Machine-learning estimates, not calculations

Q: What does surrogate r²SCAN+rVV10 give for cubic Co2MnGa (110) on a tetragonal ScVO4 (101) substrate (remark: this method failed a lab check: work of separation)?
A: The ideal work of separation is 1.2 J/m^2.

Q: What does surrogate r²SCAN+rVV10 give for orthorhombic Bi2SiO5 (100) on a cubic PrN (100) substrate?
A: The ideal work of separation is 1.73 J/m^2.

Task: estimate the surrogate r²SCAN+rVV10 result for tetragonal Hf5Te4 (110) on a trigonal PtSe2 (0001) substrate.
Answer: ideal work of separation 0.74 J/m^2

Q: What does surrogate r²SCAN+rVV10 give for cubic CoSi (100) on a MoSi2-type TaNi2 (001) substrate?
A: The ideal work of separation is 4.6 J/m^2.

Task: estimate the surrogate r²SCAN+rVV10 result for bcc K (100) on an orthorhombic ScAlO3 (100) substrate (remark: this method failed a lab check: work of separation).
Answer: ideal work of separation 0.66 J/m^2

Q: What does surrogate r²SCAN+rVV10 give for trigonal Ag2F (10-10) on a fcc Pt (110) substrate?
A: The ideal work of separation is 2.09 J/m^2.

Task: estimate the surrogate r²SCAN+rVV10 result for rhombohedral KPrO2 (10-14) on a tetragonal CuGaS2 (110) substrate.
Answer: ideal work of separation 0.73 J/m^2

Q: What does surrogate r²SCAN+rVV10 give for cubic LuPd (100) on a C15 ZrW2 (100) substrate?
A: The ideal work of separation is 3.8 J/m^2.

Q: What does surrogate r²SCAN+rVV10 give for Im-3m Mo(110) on I4/mmm Pa(110)?
A: The ideal work of separation is 4.24 J/m^2.

Q: What does surrogate r²SCAN+rVV10 give for I41/amd ZrSiO4(100) on Pnma Ca3SiO(110)?
A: The ideal work of separation is 1.12 J/m^2.

Task: estimate the surrogate r²SCAN+rVV10 result for δ-NbN (100) on a trigonal HfSe2 (0001) substrate (remark: this method failed a lab check: work of separation).
Answer: ideal work of separation 1.2 J/m^2

Q: What does surrogate r²SCAN+rVV10 give for P-3m1 Pr2O3(0001) on R-3m YOF(0001)?
A: The ideal work of separation is 1.43 J/m^2.

Q: What does surrogate r²SCAN+rVV10 give for cubic MgAg (110) on a cubic ScAl3 (100) substrate?
A: The ideal work of separation is 2 J/m^2.

Task: estimate the surrogate r²SCAN+rVV10 result for Fm-3m TbAs(100) on Fd-3m Ge(110) (remark: this method failed a lab check: work of separation).
Answer: ideal work of separation 1.08 J/m^2

Q: What does surrogate r²SCAN+rVV10 give for orthorhombic Pb3O4 (100) on a sillenite Bi12GeO20 (100) substrate?
A: The ideal work of separation is 0.87 J/m^2.

Q: What does surrogate r²SCAN+rVV10 give for trigonal HfTe2 (0001) on a fcc Ag (110) substrate?
A: The ideal work of separation is 0.85 J/m^2.

Task: estimate the surrogate r²SCAN+rVV10 result for Pt(001) on MoB(112) (α-MoB structure) (remark: this method has passed no lab check, and failed one on pairs that react).
Answer: ideal work of separation 4.59 J/m^2

Q: What does surrogate r²SCAN+rVV10 give for a film of Fe (110) on Al-terminated Ti2AlN (0001) (remark: this method has passed no lab check, and failed one on pairs that react)?
A: The ideal work of separation is 3.92 J/m^2.

Q: What does surrogate r²SCAN+rVV10 give for orthorhombic SrSnO3 (010) on a tetragonal Si3Ge (112) [diamond structure (110)] substrate?
A: The ideal work of separation is 1.99 J/m^2.

Task: estimate the surrogate r²SCAN+rVV10 result for cubic NbO (100) on a 1T'-MoTe2 (001) substrate.
Answer: ideal work of separation 1.68 J/m^2

Q: What does surrogate r²SCAN+rVV10 give for hexagonal MgB2 (0001) on a cubic BP (111)B substrate (remark: this method failed a lab check: work of separation)?
A: The ideal work of separation is 2.8 J/m^2.

Task: estimate the surrogate r²SCAN+rVV10 result for tetragonal TaO2 (100) on a cubic NiAl (110) substrate.
Answer: ideal work of separation 1.22 J/m^2

Q: What does surrogate r²SCAN+rVV10 give for trigonal BaSb2O6 (11-20) on a hexagonal MoTe2 (0001) substrate?
A: The ideal work of separation is 0.3 J/m^2.

Q: What does surrogate r²SCAN+rVV10 give for tetragonal TaO2 (100) on a cubic ZrC (100) substrate?
A: The ideal work of separation is 1.62 J/m^2.